{"formula": "La2WO6(11-21) slab", "sg": "P-3", "xc": "ML-r²SCAN", "surface energy [J/m²]": 0.77}
{"formula": "HgZnSeS", "sg": "P3m1", "xc": "ML-r²SCAN", "mean lattice thermal conductivity with one isotope of each element at 300 K by the Boltzmann equation in r2SCAN [W/(m K)]": 1.69}